Calculated results with some random noise added

## HfZrO4 (Pc), Ga on Hf's site next to Y on Zr's site, an ordered alloy
approximate HSE06 results
reaction energy gain for Ga_Hf(0) + Y_Zr(0) → Ga_Hf–Y_Zr(0): 0.9 eV

## corundum (Al2O3), nearest-neighbor pair of the O vacancy and substitutional C on the O sublattice
approximate HSE06 results
remark: the host may rearrange around C_O–v_O(-2)
-1/-2 charge-state transition energy above the VBM: 5.4 eV

## low quartz (SiO2), C_O-Sn_Si complex
approximate HSE06 results
defect-pair binding energy for C_O(-1) + Sn_Si(0) → C_O–Sn_Si(-1): 0.83 eV

## silicon, Zn on Si's site next to interstitial Si
approximate HSE06 results
remark: Zn_Si–Si_i(0) has rearranged away from the named sites
binding energy of the neutral pair: 3.81 eV